# Properties predicted by machine learning for materials that may not exist (not first-principles results)

[ML-GW (G₀W₀@r²SCAN)] Dy(OH)2Cl in P21/m (remark: 4f levels left out): predicted band gap = 7.66 eV
[ML-HSE06 hybrid DFT] Li8Mn8Tb9SbTe24 in I-4m2 (remark: 4f levels left out): predicted band gap = 1.18 eV
[ML-HSE06 hybrid DFT] RbCuZrTeSe2 in Cmcm: predicted band gap = 0.37 eV
[ML-HSE06 hybrid DFT] Tl2SnTe3 in Pnma: predicted band gap = 0.69 eV
[ML-HSE06 hybrid DFT] ZnAl2As2Te in Cc: predicted band gap = 2.28 eV
[ML-HSE06 hybrid DFT] MgHf4Te8 in R-3m: predicted band gap = 0.00 eV
[ML-HSE06 hybrid DFT] C24H18N6 in P-1: predicted band gap = 3.61 eV
[ML-HSE06 hybrid DFT] Ca2Ti3O8 in Cmmm: predicted band gap = 3.55 eV
[ML-GW (G₀W₀@r²SCAN)] Th2TaTl2AsO10 in P21/m: predicted band gap = 4.53 eV
[ML-HSE06 hybrid DFT] Sr2ScLuTe5 in Cmc21: predicted band gap = 1.41 eV
[ML-HSE06 hybrid DFT] KMn2AgBr2Cl12 in C2: predicted band gap = 1.06 eV
[ML-HSE06 hybrid DFT] C8H12CoN2O4S in P21/m: predicted band gap = 3.95 eV